crystal, symmetry, case, functional, remark, result
Pd2SrGeO6, R-3, -, ML-r²SCAN, -, estimated band gap 0.73 eV
"Fm-3m VN(100) contact to Fm-3m CdF2(110), lattice match 3", -, -, ML-r2SCAN+rVV10 with HSE06 band edges, this method failed a lab check, n-type Schottky barrier height 0.10 eV
I-42d SiO2(101)/Pnma SrCO3(101) heterojunction, -, -, ML-r2SCAN+rVV10 with HSE06 band edges, -, barrier height for holes going from SiO2 to SrCO3 -1.54 eV
CoMnRuO6, P42nm, -, ML-HSE, -, estimated band gap 1.08 eV
C10H5F4MnO2, P-1, -, ML-r2SCAN+rVV10, -, B_0 13.1 GPa
Ru/SiGe(110) interface, -, -, ML-r²SCAN, -, areal energy density of the interface 0.39 J/m2
NaLi2YAs2, P-3m1, -, ML-r²SCAN, -, m_h* 0.33 mₑ
ThBe13, Fm-3c, (111) surface plane, ML-r²SCAN, -, specific surface energy 2.43 J/m2
Sr3CdB8S16, P2, -, ML-r²SCAN, -, estimated band gap 2.61 eV
Fe4Si12Ni9Sb4Pt3, R3, -, ML-r²SCAN, -, estimated band gap 0.00 eV
CaYSi2Te6, R3, -, "ML-r2SCAN, quasi-harmonic to first order", -, mean linear thermal expansion coefficient at room temperature from r2SCAN 12.9 ppm/°C
P42/mnm CoGa3(001) contact to R-3m B6O(0001), -, -, ML-r2SCAN+rVV10 with HSE06 band edges, this method failed a lab check, n-type Schottky barrier height 0.33 eV
Mn3Rh2Se8, C2/m, (20-1) surface, ML-r2SCAN+D4, -, specific surface energy 0.38 J/m2
NaAlSe2, I4/mcm, "neutral vacancy on the Se sublattice (V_Se), Se-rich", ML-r²SCAN, -, ΔE_f 3.45 eV
PtGe on 6H-SiC(0001), -, -, ML-r²SCAN, -, areal energy density of the interface 1.16 J/m2
ZrRuSi/AlN(0001) interface, -, -, ML-r²SCAN, -, areal energy density of the interface 2.03 J/m2
Mo3Zr on amorphous ZrO2 with 2 O/nm² between them, -, -, ML-r²SCAN, a learned potential made the glass; this method failed a lab check, effective work function 3.87 eV
amorphous (La2O3)0.62(Nb2O5)0.38, -, -, ML-r2SCAN with HSE06's shift, a learned potential made the glass; this method failed a lab check, estimated Tauc gap 4.70 eV
InAs1−xPx (x = 0.5)/In0.1875Ga0.8125As0.25P0.75 grown on In0.625Al0.375As(001), -, -, ML-HSE06 + spin-orbit coupling, this method failed a lab check, barrier height for holes going from InAs0.5P0.5 to In0.1875Ga0.8125As0.25P0.75 -0.14 eV
SrSiO3, Pm-3m, Al replacing Si (Al_Si), "an ML model of the study of a defect (r2SCAN, against HSE06's band edges, with one trapped carrier's self-interaction removed)", further charges may be stable, ΔE_f of the defect at midgap under optimal growth conditions for its formation -1.69 eV
C16H9ClO2Bi, P-1, -, ML-r2SCAN+rVV10, -, m_h* 4.8 mₑ
FeCrMoO6, P21/c, -, ML-r2SCAN+U, -, rigidity modulus 75 GPa
ScAlN2, P3121, -, ML-r²SCAN, -, ε(0) 14.1
Rb4Mg3Cl10, I4/mmm, (001) surface, ML-r²SCAN, -, specific surface energy 0.10 J/m2